Learned estimates of DFT results for known or invented materials:

[ML-HSE06] (2-1-11) trigonal Tc₂SnO₆ surface (No. 162), from the bulk band edges: electron affinity (EA) = 4.60 eV
[ML-r2SCAN+rVV10 with HSE06 band edges] P63/mmc Re(0001) on Cmc21 Si2N2O(110), fit 3 (remark: this method failed a lab check): Schottky barrier to the valence band = 2.91 eV